ML estimates for possibly hypothetical materials (not simulated directly):

When a neutral V_Ge center in Al₂CuGe₄ (space group Cmcm, no. 63) (germanium-rich environment) is calculated with ML-r²SCAN, the E_f is 0.98 eV.

We ran ML-r²SCAN on MnTl₂Sn₂O₇ (space group Pm, no. 6) and found that its electron effective mass is 0.48 m_e.

We ran an ML model of a dielectric-dependent hybrid + spin-orbit coupling on the LaScO₃/SrSnO₃ heterojunction, strained to SrHfO₃ (001) (remark: this method failed a lab check) and found that its conduction band discontinuity ΔE_c (positive if higher in SrSnO₃) is -2.68 eV.

When Cd₄NiBiO₈ (space group P2₁2₁2₁, no. 19) (at a temperature of 300 K) is calculated with ML-r2SCAN+U, the isotope-pure lattice thermal conductivity (LTC) is 2.70 W/mK.

We ran ML-r2SCAN+rVV10 on CrP₂Se₇ (space group C2, no. 5) (remark: without LO-TO splitting) and found that its highest Γ-point phonon frequency is 481 cm^-1.

We ran ML-r2SCAN and r2SCAN+rVV10 on In₃AsS₃ (space group Cm, no. 8) and found that its high-frequency dielectric constant is 6.79.

When amorphous As₂₁Ge₇S₅₇Se₅Si₁₀ is calculated with ML-r2SCAN+D3 (remark: a learned potential made the glass), the per-atom formation energy is -0.26 eV per atom.

We ran ML-r²SCAN on PrMgRh (space group Pnma) and found that its Drude plasma frequency is 3.27 eV.

When Mg₃B₂N₄ (space group C2/c, no. 15) is calculated with ML-r²SCAN, the estimated energy band gap is 3.31 eV.

When a (010)-oriented surface of BeB₂O₄ (space group Pccn, no. 56) is calculated with ML-r²SCAN, the IP is 7.76 eV.

We ran ML-r2SCAN+rVV10 with HSE06 band edges on monolayer ZrSe₂ supported on TiN(100) (remark: this method failed a lab check) and found that its φ_Bn is 0.18 eV.

We ran an ML model of the study of adsorption in HSE06 (starting from r2SCAN's structures) on a (130)-oriented surface of VW₂C₂ (space group Cmcm, no. 63) and found that its E_ads(H) from HSE06 is -0.79 eV.

We ran ML-r2SCAN+rVV10 on amorphous As₄₁Ge₅Sb₁₄Te₄₀ (remark: a learned potential made the glass) and found that its mass per unit volume is 5.45 g/cm^3.

We ran ML-r²SCAN on LiInGe₂S₆ (space group C2/c, no. 15) and found that its ε_∞ (r2SCAN) is 5.94.

When ZrGe on top of InP(001) is calculated with ML-r²SCAN, the interfacial energy γ is 0.18 J m-2.

We ran ML-r2SCAN with HSE06 band edges on AuIn₂ on top of 4H-SiC(0001̄) (remark: this method failed a lab check) and found that its φ_Bn is 2.32 eV.